Surrogate-model predictions

When Cd on Hf's site next to Si on Hf's site in monoclinic HfO2 (space group P21/c) is calculated with ML-estimated hybrid DFT (HSE06) (remark: shallow levels aren't counted), the transition level above valence band (0/-1) is 1.26 eV.

We ran surrogate hybrid DFT (HSE06) on the Ni-Sr pair (Ni_i–Sr_Al) in θ-aluminum oxide (remark: shallow levels aren't counted) and found that its transition level above valence band (0/-1) is 4.24 eV.

We ran ML-predicted hybrid DFT (HSE06) on Mg on Si's site next to interstitial Fe in α-quartz SiO2 (space group P3221) (remark: shallow levels aren't counted) and found that its transition level above valence band (+2/+1) is 0.57 eV.

When In on Zr's site next to interstitial N in monoclinic ZrO2 (space group P21/c) is calculated with ML-estimated hybrid DFT (HSE06) (remark: shallow levels aren't counted), the transition level above valence band (0/-2) is 2.84 eV.

When the Ni-O pair (Ni_i–O_C) in 4H-silicon carbide (space group P63mc, No. 186) is calculated with ML-predicted hybrid DFT (HSE06) (remark: shallow levels aren't counted), the transition level above valence band (+2/+1) is 1.47 eV.

We ran ML-predicted hybrid DFT (HSE06) on the Sc-As pair (Sc_Al–As_Al) in aluminum nitride (remark: shallow levels aren't counted) and found that its transition level above valence band (+2/+1) is 3.06 eV.

When the Y-C pair (Y_Hf–C_Si) in zircon-type hafnium orthosilicate is calculated with ML-hybrid DFT (HSE06) (remark: shallow levels aren't counted), the transition level above valence band (-1/-3) is 6.15 eV.

We ran estimated hybrid DFT (HSE06) on the Fe-P pair (Fe_i–P_In) in bixbyite indium(III) oxide (space group Ia-3, No. 206) (remark: shallow levels aren't counted) and found that its transition level above valence band (+4/+3) is 1.44 eV.